Estimates for ideal, clean interfaces

compound & functional & remark & work of separation [J/m²] \\
\hline
cubic LiGa (110) on top of tetragonal AgGaTe$_2$ (101) & surrogate r2SCAN+rVV10 & this method failed a lab check: work of separation & 1.11 \\
tetragonal PdHg (101) on top of cubic NdSe (100) & surrogate r2SCAN+rVV10 & - & 1.63 \\
cubic LaTe (100) on top of rhombohedral CuGaO$_2$ (01-12) & surrogate r2SCAN+rVV10 & this method failed a lab check: work of separation & 1.01 \\
Pd(111) on TiSi(210) (FeB structure) & surrogate r2SCAN+rVV10 & this method has passed no lab check, and failed one on pairs that react & 4.13 \\
cubic TmIn$_3$ (111) on top of hexagonal Tb (0001) & surrogate r2SCAN+rVV10 & - & 2.26 \\
tetragonal Cr$_5$B$_3$ (101) on top of orthorhombic Bi$_2$GeO$_5$ (100) & surrogate r2SCAN+rVV10 & this method failed a lab check: work of separation & 3.45 \\
tetragonal TiGa$_3$ (101) on top of tetragonal ZnF$_2$ (101) & surrogate r2SCAN+rVV10 & this method failed a lab check: work of separation & 1.23 \\
NiAl (110) deposited on PtCoO$_2$ (01−12) (delafossite structure) & surrogate r2SCAN+rVV10 & this method has passed no lab check, and failed one on pairs that react & 2.55 \\